Estimates, from a fitted model

ML-estimated static dielectric constant:
Yb2Nb1.92Cr0.08O7 26.4
CuHgO2 10.9
TbGaO3 16.4
TmK5O4 10.4
Bi2Se2O9 26.3
BaLu2O4 18.0
TiBaTeO6 14.5
Ga3N4O12Pr 7.8
Cm Fe3YCa4O10 18.6